Output of a DFT surrogate for known or invented materials (not calculations)

- single-layer TiS3 contacted by NiSi2(111): ML-r²SCAN+rVV10 unrelaxed work of separation 0.62 J/m²
- tetragonal Mo2N(001) on cubic ZnFe2O4(110): ML-r²SCAN+rVV10 with HSE06 band edges (remark: this method failed a lab check) electron barrier 1.04 eV
- monoclinic CsSc3O2N2 (P21/m), zirconium dopant on a cesium site: ML-r²SCAN with HSE06 band edges (remark: further charges may be stable) transition level above valence band (0/-1) 2.39 eV
- glassy silicon aluminum oxynitride (Al/(Si+Al) = 0.22, N/(N+O) = 0.14): ML-r2SCAN (remark: a learned potential made the glass) formation energy -2.63 eV/atom